However they are worded, all statements below give machine-learned estimates of the named method's results, not calculations or measurements. Some random noise has been added.

ML-predicted HSE06 | monolayer WSe2 containing one O atom adsorbed on the sheet and an added Pt atom on top of the layer as nearest neighbours (remark: all defects neutral) | defect-defect binding energy | 1.8 eV
In this work, the pair dissociation energy (energy needed to split the neutral pair into isolated neutral defects) for a defect pair in hafnon, HfSiO4 with the Ti_Si substitutional defect next to the Cu interstitial at the ML-predicted HSE06 level is 1.25 eV.
The table lists the ML-predicted r2SCAN dopant segregation energy for the amorphous Y2O3/Si(001) interface with an interstitial Ni atom (remark: an idealized interface; a learned potential made the glass) as 0.1 eV.
The solute segregation energy (energy with the dopant at its preferred interface site less that with it in the semiconductor) that ML-predicted r2SCAN assigns to Pt at an interstitial site at the interface that Si(001) forms with MoN (remark: an idealized interface) is -0.8 eV.
For a system consisting of one Zn atom in an interstitial position at the interface between CaGe (CrB type) and Ge(001) (remark: an idealized interface), the ML-predicted r2SCAN solute segregation energy (energy with the dopant at its preferred interface site less that with it in the semiconductor) is -1.3 eV.
